Surrogate-model predictions for materials that may not exist:

We ran ML-GW (G₀W₀@r2SCAN) on AuCl$_{6}$CsGe$_{2}$ (Pa-3) and found that its predicted band gap is 5.61 eV.